crystal  symmetry  system  theory  remark  ionisation energy [eV]
LaSc₂AlN₄  Cmcm  (110) surface plane  ML-DFT-r2SCAN  -  3.5
orthorhombic perovskite NdLuO₃  -  (121) surface plane  ML-DFT-r2SCAN  4f levels left out  5.8
ordered Mg₀.₈Cd₀.₂O  C2/c  (100) surface plane  ML-r²SCAN+rVV10  -  5.1
Li₂ThP₂  P3̄m1  (0001) surface plane  ML-DFT-r2SCAN  -  3.7
MgScCeN₃  C2/m  (131) surface plane  ML-DFT-r2SCAN  -  3.6
CsTlCdGeO₄  P3̄m1  (101̄3) surface plane  ML-r²SCAN+rVV10  -  4.9
K10Sn4Ge6Se15  P1  (100) surface  ML-DFT-r2SCAN  -  4.4
Zn₂SiO₄  P4₁22  (210) surface plane  ML-DFT-r2SCAN  -  6.3